(101̄) Sc₆GeP₅ surface (C2/m, No. 12) by ML-DFT-r2SCAN -> workfunction 4.54 eV
FeIn2Zn (Fm-3m), (110) surface by ML-DFT-r2SCAN -> workfunction 4.22 eV